Surrogate-model predictions

## cubic YSe(100)/cubic InAs(100)
ML-r2SCAN+rVV10 results
remark: this method failed a lab check: work of separation
work of separation: 1 J m⁻²